Estimated by a model fitted to DFT

[ML-predicted hybrid DFT (HSE06)] m-hafnium dioxide, v_O-N_i complex: pair binding energy for E_F at the CBM (energy released on pairing) = 0.59 eV
[ML-estimated hybrid DFT (HSE06)] elemental silicon (Si), Pt_Si-Ni_i complex: pair binding energy for Pt_Si^+ + Ni_i^0 → (Pt_Si-Ni_i)^+ (energy released on pairing) = 0.39 eV
[ML-predicted hybrid DFT (HSE06)] hexagonal lanthanum(III) oxide (space group P-3m1), Al_La-P_O complex: pair binding energy for Al_La^0 + P_O^- → (Al_La-P_O)^- (energy released on pairing) = 0.95 eV
[estimated hybrid DFT (HSE06)] fluorite calcium difluoride, Ti_Ca-F_i complex: pair binding energy for Ti_Ca^+ + F_i^- → (Ti_Ca-F_i)^0 (energy released on pairing) = 0.9 eV
[estimated hybrid DFT (HSE06)] C-type yttrium(III) oxide, Ga_Y-N_O complex: pair binding energy for Ga_Y^0 + N_O^3+ → (Ga_Y-N_O)^3+ (energy released on pairing) = 2.05 eV
[ML-hybrid DFT (HSE06)] rutile stannic oxide, Cd_Sn-Na_Sn complex: pair binding energy for Cd_Sn^2- + Na_Sn^- → (Cd_Sn-Na_Sn)^3- (energy released on pairing) = 0.05 eV
[ML-estimated hybrid DFT (HSE06)] ordered Hf0.5Zr0.5O2 (space group Pc), Ge_Hf-Mg_Hf complex, atomically ordered alloy: pair binding energy for Ge_Hf^2- + Mg_Hf^2- → (Ge_Hf-Mg_Hf)^4- (energy released on pairing) = -0.26 eV
[estimated hybrid DFT (HSE06)] zinc-blende Si0.5Ge0.5, Ga_Ge-P_Ge complex, atomically ordered alloy: pair binding energy for Ga_Ge^- + P_Ge^+ → (Ga_Ge-P_Ge)^0 (energy released on pairing) = 0.35 eV
[surrogate hybrid DFT (HSE06)] indium gallium zinc oxide (InGaZnO4) (space group P2/m), B_Ga-F_i complex, atomically ordered alloy: pair binding energy for B_Ga^0 + F_i^- → (B_Ga-F_i)^- (energy released on pairing) = 0.26 eV
[ML-predicted hybrid DFT (HSE06)] 4H-carborundum, Br_Si-S_C complex: pair binding energy for E_F at the CBM (energy released on pairing) = 2 eV
[surrogate hybrid DFT (HSE06)] cubic diamond (carbon), O_C-Pd_C complex: pair binding energy for E_F at midgap (energy released on pairing) = 4.65 eV
[estimated hybrid DFT (HSE06)] alpha-aluminium oxide, v_Al-Cu_i complex: pair binding energy for v_Al^3- + Cu_i^2+ → (v_Al-Cu_i)^- (energy released on pairing) = 4.11 eV